Neural-network predictions (not simulated directly):

ML-r2SCAN, from the Fermi surface run on Fe2RhPt6 (C2/m) finished: average plasma frequency ωp = 4.11 eV
ML-r2SCAN run on Hf3ThAlV4N4 (Cmmm) finished: ΔEf = -1.22 eV atom⁻¹
ML-HSE06 run on TlAgBeF4 (P21/m) finished: predicted Eg = 4.30 eV
an ML model of a learned potential run on a-S72Ga19Ge9 finished: mass per unit volume = 2.66 g/cm³
ML-r2SCAN+rVV10 run on Cs2I3Br (P-3m1), (10-11) surface plane finished: surface energy per unit area = 0.19 J m⁻²
ML-r2SCAN+U run on Al2MoBO6 (Pnma) finished: predicted Eg = 4.21 eV
ML-HSE06 run on amorphous Se oxynitride with 20% N (remark: a learned potential made the glass) finished: predicted band gap including tail states = 3.42 eV
ML-HSE06 + SOC run on MgS/Hg0.3125Zn0.6875S0.5Se0.5 heterojunction, (001) orientation, at the in-plane lattice constant of GaAs (remark: this method failed a lab check) finished: ΔEc (Hg0.3125Zn0.6875S0.5Se0.5 relative to MgS) = -1.32 eV
ML-r2SCAN+rVV10 with HSE06 band edges run on tetragonal InGaSb2(100) [zincblende (110)]/tetragonal TlAlF4(001) heterointerface finished: ΔEv (InGaSb2 relative to TlAlF4) = 2.44 eV
ML-DD-r2SCANH with spin-orbit coupling run on ZnGa2Te2S2 (P2_1/m) finished: predicted Eg = 2.13 eV
ML-r2SCAN+rVV10 run on amorphous Ta41Si26Ba24Pt9 oxide (remark: a learned potential made the glass) finished: density (d) = 5.98 g/cm³
ML-r2SCAN+rVV10 run on Y8Bi3Sb3 (C2) finished: predicted Eg = 0.00 eV